Task: estimate the ML-DFT-r2SCAN result for Rb2NaGaCl6 in I4/m, tetragonal.
Answer: ZPVE 25.9 meV/atom

Q: What does ML-r²SCAN+rVV10 give for K4Cu2PGe in Amm2, orthorhombic?
A: The ZPVE is 24.3 meV/atom.

Task: estimate the ML-DFT-r2SCAN result for Gd3MnGaS7 in P-1.
Answer: ZPVE 35.2 meV/atom

Task: estimate the ML-DFT-r2SCAN result for barium zinc oxysulfide in P63mc, hexagonal.
Answer: ZPVE 38.5 meV/atom

Task: estimate the ML-DFT-r2SCAN result for Y6Al2GeS14 in P3, trigonal.
Answer: ZPVE 41.2 meV/atom

Task: estimate the ML-DFT-r2SCAN result for AlGe3N5 in C2/m.
Answer: ZPVE 88 meV/atom

Task: estimate the ML-DFT-r2SCAN result for SrBaCdAsP in Cmc21, orthorhombic.
Answer: ZPVE 23.8 meV/atom

Q: What does ML-DFT-r2SCAN give for Ac3Al5O12 in Ia-3d, cubic?
A: The ZPVE is 72.9 meV/atom.

Task: estimate the ML-DFT-r2SCAN result for Zr(TeO3)2 in P21/c, monoclinic.
Answer: ZPVE 63.4 meV/atom

Task: estimate the ML-DFT-r2SCAN result for Pb2Na4O(NO3)6 in P-1.
Answer: ZPVE 91 meV/atom

Task: estimate the ML-r²SCAN+rVV10 result for K2NaBP2 in C2/m, monoclinic.
Answer: ZPVE 43.1 meV/atom

Q: What does ML-r²SCAN+U give for potassium tetrachlorocobaltate(II) in P-3c1, trigonal?
A: The ZPVE is 25.4 meV/atom.